Machine-learning estimates, not calculations

| crystal | system | theory | result |
|---|---|---|---|
| α-GaN | complex of a single I atom replacing N and the C-on-N substitution at nearest-neighbour separation | ML-estimated HSE06 | binding energy evaluated at the conduction band's bottom 0.53 eV |
| germanium | Ge-site Cr with an adjacent Ge vacancy in the -2 charge state | estimated r2SCAN | migration barrier 1.21 eV |